Estimates from a network trained on simulations for possibly hypothetical materials (not first-principles results).

We ran ML-r2SCAN+rVV10 on Fm-3m VN(100) on Fm-3m Cu(100), fit 4 (remark: this method failed a lab check) and found that its interfacial work of separation is 1.85 J/m².
When TaP (001) with a TiAlN₂ (001) [rock salt (100)] overlayer is calculated with ML-r2SCAN+rVV10 (remark: this method failed a lab check), the interfacial work of separation is 3.49 J/m².
When PbCl₂ (100) with a TaB (111) overlayer is calculated with ML-r2SCAN+rVV10 (remark: this method failed a lab check), the interfacial work of separation is 1.07 J/m².
When P-4m2 HgCdTe2(100) [zincblende (110)] on F-43m SiC(110) is calculated with ML-r2SCAN+rVV10 (remark: this method failed a lab check), the interfacial work of separation is 1.27 J/m².
When Nb₃Al₂C (100) with a TiAl₃ (112) overlayer is calculated with ML-r2SCAN+rVV10 (remark: this method failed a lab check), the interfacial work of separation is 3.41 J/m².
When BeTe (100) with a Sn (110) overlayer, fit 2 is calculated with ML-r2SCAN+rVV10 (remark: this method failed a lab check), the interfacial work of separation is 0.76 J/m².
When rhombohedral BaTiO₃ (112̄0) with a HfGe₂ (010) overlayer is calculated with ML-r2SCAN+rVV10 (remark: this method failed a lab check), the interfacial work of separation is 1.80 J/m².
When hexagonal BN (0001) with a Ca₃SnO (110) overlayer, fit 2 is calculated with ML-r2SCAN+rVV10 (remark: this method failed a lab check), the interfacial work of separation is 0.31 J/m².
When SrCO₃ (101) with a NiS (112̄0) overlayer is calculated with ML-r2SCAN+rVV10 (remark: this method failed a lab check), the interfacial work of separation is 0.46 J/m².
We ran ML-r2SCAN+rVV10 on Cu (100) with a V₃B₄ (001) overlayer, fit 4 (remark: this method failed a lab check) and found that its interfacial work of separation is 3.72 J/m².
We ran ML-r2SCAN+rVV10 on In₂Ge₂O₇ (010) with an Ag₂O₃ (010) overlayer (remark: this method failed a lab check) and found that its interfacial work of separation is 1.44 J/m².
We ran ML-r2SCAN+rVV10 on R-3m KDyS2(0001) on R-3m CuRhO2(01-12) (remark: this method failed a lab check) and found that its interfacial work of separation is 0.41 J/m².
We ran ML-r2SCAN+rVV10 on Pmmn Cu3Ge(001) on P312 SrGeTeO6(11-22) (remark: this method failed a lab check) and found that its interfacial work of separation is 1.21 J/m².
We ran ML-r2SCAN+rVV10 on TaO₂ (110) with a SrTiO₃ (100) overlayer (remark: this method failed a lab check) and found that its interfacial work of separation is 1.83 J/m².
When RbAlF₄ (001) with a La₂SiO₅ (100) overlayer is calculated with ML-r2SCAN+rVV10 (remark: this method failed a lab check), the interfacial work of separation is 0.51 J/m².
When MoP₂ (010) with a GeF₂ (011) overlayer is calculated with ML-r2SCAN+rVV10 (remark: this method failed a lab check), the interfacial work of separation is 0.47 J/m².